Values estimated by a neural network for possibly hypothetical materials (not calculations)

Task: estimate the ML-r²SCAN result for Zn4In2O7 (space group P63/mmc).
Answer: electronic contribution to the dielectric constant 4.42

Q: What does ML-r²SCAN give for monoclinic SiTeSe (space group P21/c)?
A: The clamped-ion permittivity ε∞ computed with the r2SCAN functional is 6.04.

Task: estimate the ML-r2SCAN+U and HSE06 result for rhombohedral V3Cu4O8 (space group R3).
Answer: electronic contribution to the dielectric constant 7.79

Task: estimate the ML-r²SCAN result for monoclinic tetraphosphorus trisulfide (P4S3) (space group P21/m).
Answer: clamped-ion permittivity ε∞ computed with the r2SCAN functional 4.65

Task: estimate the ML-r²SCAN result for tetragonal strontium tungsten oxide (SrWO4) (space group I41md).
Answer: electronic contribution to the dielectric constant 3.61

Task: estimate the ML-HSE result for Hf2Zn2O7 (space group P1).
Answer: electronic contribution to the dielectric constant 3.93

Q: What does ML-r²SCAN give for Na2HfInSe3O (space group R3)?
A: The electronic contribution to the dielectric constant is 6.36.

Task: estimate the ML-HSE result for orthorhombic strontium monoaluminate (SrAl2O4) (space group Pbcn).
Answer: electronic contribution to the dielectric constant 2.82